# Estimates from a network trained on simulations for possibly hypothetical materials

Cs3Cd2F7 (cesium cadmium fluoride) (I4/mmm); ML-r2SCAN + spin-orbit coupling; r2SCAN gap with SOC 4.52 eV
Se16H14N2OS2 (C2); ML-r2SCAN + spin-orbit coupling; r2SCAN gap with SOC 1.71 eV
Ba8Mg14Zn2Bi7As9 (P3m1); ML-r2SCAN + spin-orbit coupling; r2SCAN gap with SOC 0.31 eV
RbAgZrS3 (Cmcm); ML-r2SCAN + spin-orbit coupling; r2SCAN gap with SOC 1.20 eV
P9H10ClNO5S (P-1); ML-r2SCAN + spin-orbit coupling; r2SCAN gap with SOC 3.11 eV
C9H14CdBr3NaS10 (P-1); ML-r2SCAN + spin-orbit coupling; r2SCAN gap with SOC 2.23 eV
Mg2ZnWSO8 (P2_1); ML-r2SCAN + spin-orbit coupling; r2SCAN gap with SOC 3.52 eV
CoGeS (Pbca); ML-r2SCAN + spin-orbit coupling; r2SCAN gap with SOC 0.45 eV
O26I38N6Ni (C2/m); ML-r2SCAN + spin-orbit coupling; r2SCAN gap with SOC 1.00 eV
Ac2SO6 (Fm-3m); ML-r2SCAN + spin-orbit coupling; r2SCAN gap with SOC 5.15 eV
PH14C13O5 (P-1); ML-r2SCAN + spin-orbit coupling; r2SCAN gap with SOC 2.94 eV
CdBiBSe4 (C2/m); ML-r2SCAN + spin-orbit coupling; r2SCAN gap with SOC 0.99 eV
KAsBrF3 (P-1); ML-r2SCAN + spin-orbit coupling; r2SCAN gap with SOC 4.44 eV
Li3Hf3Tl8Br5Cl18 (R-3); ML-r2SCAN + spin-orbit coupling; r2SCAN gap with SOC 3.64 eV
Li4Pb4BrCl3F8 (Cm); ML-r2SCAN + spin-orbit coupling; r2SCAN gap with SOC 3.57 eV
ordered Cs2.5Li0.5P (P6_3/mmc); ML-r2SCAN + spin-orbit coupling; r2SCAN gap with SOC 0.58 eV
SnF4 (I-43m); ML-r2SCAN + spin-orbit coupling; r2SCAN gap with SOC 4.72 eV
KF·2H2O (Pmc21); ML-r2SCAN + spin-orbit coupling; r2SCAN gap with SOC 6.11 eV
Ba4Sr6Ge5Se10S10 (Imma); ML-r2SCAN + spin-orbit coupling; r2SCAN gap with SOC 2.16 eV
potassium octafluorotantalate (K3TaF8) (P31c); ML-r2SCAN + spin-orbit coupling; r2SCAN gap with SOC 5.42 eV
CsGdF4 (cesium gadolinium fluoride) (P2_1/m); ML-r2SCAN + spin-orbit coupling; r2SCAN gap with SOC 6.64 eV
Li3Zn2At3S6O26 (C2/m); ML-r2SCAN + spin-orbit coupling; r2SCAN gap with SOC 2.64 eV
C8H12N2O4Mo2Zn (P2_1); ML-r2SCAN + spin-orbit coupling; r2SCAN gap with SOC 3.38 eV
BrClF2 (P2_1/c); ML-r2SCAN + spin-orbit coupling; r2SCAN gap with SOC 2.39 eV